Predictions of a model fitted to DFT for known or invented materials (not simulated directly).

With ML-r2SCAN0, we obtain for Hf7TaO16 (hafnium tantalum oxide) (P1) a formation energy of -3.7 eV/atom.
With ML-r2SCAN, we obtain for the (211) surface of V2FeGe (vanadium iron germanide) (P4_2/mmc) a work function of 4.2 eV.
With ML-r2SCAN, we obtain for VPt6W (Pmmn) (remark: without LO-TO splitting) a highest zone-center phonon of 213 cm-1.
Calculations on ErCrZrPt2AuIn4 (I212121) with ML-r2SCAN yield a shear modulus of 46 GPa.
With ML-HSE06, we obtain for the (11-20) surface of TbBiSe3 (R3m) (from the bulk band edges) (remark: 4f levels left out) an ionization potential of 5.5 eV.
Calculations on Cu2Ni12Pt3Rh3Zn15 (Pmmm) with ML-r2SCAN yield a shear modulus of 71 GPa.
Calculations on a film of PtS2(0001) [P-3m1] on Li3P(10-10) [P6_3/mmc], lattice match 2 with ML-r2SCAN+rVV10 with HSE06 band edges yield a valence offset (film less substrate) of -0.4 eV.
With ML-r2SCAN+rVV10, we obtain for Ti-Ge-Al-La-O glass (cation ratio Ti:Ge:Al:La = 59:24:10:7) (remark: a learned potential made the glass) a density of 4.2 g/cm³.
Calculations on As3La6PSe2(001) (C2/m) with ML-RPBE yield an adsorption energy of NH by RPBE of -0.5 eV.
With ML-r2SCAN, we obtain for amorphous SiO2/HfO2 with an oxide layer of 75% Nb and 25% La (remark: a learned potential made the glass; this method failed a lab check; the HfO2 is largely crystalline) a threshold shift of -0.28 V.
With ML-HSE06 on a learned potential's paths, we obtain for O migration by the vacancy mechanism in Ti3SnO8 (P2) (charge: -2, path: the easiest) a migration barrier of 1.4 eV.
With ML-r2SCAN+U, we obtain for Ti2Mn2V5B2O17 (P-1) a bulk modulus of 189 GPa.
Calculations on Na2NbCl6 (sodium niobium chloride) (R-3) with ML-r2SCAN+rVV10 yield a hole mass of 9 m_e.
Calculations on the interface of ZnSe with In0.0625Ga0.9375As0.4375P0.5625 (substrate: GaP(001)) with ML-HSE06+SOC (remark: this method failed a lab check) yield a hole barrier from the first layer into the second of -0.6 eV.
Calculations on the (100) surface of Ca-Au-Sc compound CaAu2Sc (Fm-3m) with ML-r2SCAN yield a work function of 3.8 eV.
Calculations on OSnTe (R-3m) with ML-r2SCAN+rVV10 yield a shear modulus of 18 GPa.